Machine-learning estimates, not calculations

Task: estimate the ML-predicted r2SCAN+rVV10 result for trichromium silicide (110)/copper indium sulfide (110) (remark: this method failed a lab check: work of separation).
Answer: interface separation energy 2.89 J m⁻²

Q: What does ML-predicted r2SCAN+rVV10 give for tantalum tetratelluride (110)/PbTi3O7(100) (remark: this method failed a lab check: work of separation)?
A: The interface separation energy is 0.3 J m⁻².